Surrogate-model predictions

{"compound": "4H-SiC", "space_group": "P6_3mc", "system": "defect pair of a Be-on-C substitution and a Sc-on-Si substitution (Be_C–Sc_Si)", "method": "ML-predicted hybrid DFT (HSE06)", "remark": "shallow levels aren't counted", "ε(-/2-) − E_v [eV]": 1.97}
{"compound": "Hf1 O2", "space_group": "Pca2_1", "system": "defect pair of a Cu-on-Hf substitution and a Cu-on-Hf substitution (Cu_Hf–Cu_Hf)", "method": "ML-hybrid DFT (HSE06)", "pair binding energy for Cu_Hf′ + Cu_Hf^× → (Cu_Hf-Cu_Hf)′ (positive = bound) [eV]": 1.36}
{"compound": "m-ZrO2", "system": "defect pair of an In-on-Zr substitution and a Nb-on-Zr substitution (In_Zr–Nb_Zr)", "method": "ML-predicted hybrid DFT (HSE06)", "pair binding energy for In_Zr′ + Nb_Zr^• → (In_Zr-Nb_Zr)^× (positive = bound) [eV]": 0.31}
{"compound": "zinc-blende SiGe", "system": "defect pair of a Zn-on-Ge substitution and Cr at an interstitial site (Zn_Ge–Cr_i), ordered alloy", "method": "estimated hybrid DFT (HSE06)", "remark": "shallow levels aren't counted", "ε(0/-) − E_v [eV]": 0.84}